ML estimates for materials that may not exist (not simulated directly)

Task: estimate the ML-DFT (r2SCAN) result for Zr2MnAl2 (space group C2/m).
Answer: elastic stiffness constant C44 82.5 GPa

Q: What does ML-DFT (r2SCAN) give for Mg2PtSc (space group Cmcm)?
A: The elastic stiffness constant C44 is 38.9 GPa.

Task: estimate the ML-DFT (r2SCAN) result for SrCu (space group Pnma).
Answer: elastic stiffness constant C44 18.9 GPa

Q: What does ML-DFT (r2SCAN) give for La3IrEr3Si2 (space group P-62m)?
A: The elastic stiffness constant C44 is 39.1 GPa.